Estimates, from a fitted model

# ML-estimated fundamental band gap [electronvolts]; ML-estimated volume per atom [Å^3]
Sb1.97Ni0.03S3, 1.6 24.3
Rb2FeGe3Te8, 0.9 34.3
LiInCr4Te8, 0.29 26.6
CsGd2Na3Te5, 1.9 35.1
Rb2Zn3Te10Tl4, 0.9 33.8
In2.9Fe0.1GaO6, 3.2 12.19
La8Ta7S22, 0.59 21.1
Yb0.97Eu0.03NbO4, 4.8 11.99
Ag0.2Tl0.8TaS3, 1.0 22.8
SiWO5, 3.7 12.92
Tl2Te3S4, 1.4 28.0
Sr1.724H2.447Cl0.25Br0.75, 3.4 18.45
Sr0.98Pb0.02O, 5.0 17.09
Zn2P3O12, 6.6 12.82
Cs0.97K0.03Ag2TeS6, 2.1 26.3
LiCrAg3Se4, 0.9 23.0
Nb2ZnS6, 1.2 20.5
K4Lu3BO8, 5.1 15.16
Lu0.995Ce0.005AsO4 (I4_1/amd), 5.8 12.61
SeO (selenium monoxide), 3.1 18.76
Cs2PdBr2.61Cl3.39, 1.7 31.1
IrO0.039S1.911, 0.9 16.49
SrScCuO3, 3.6 14.08
Sn2.94Ge0.06N4, 1.8 12.85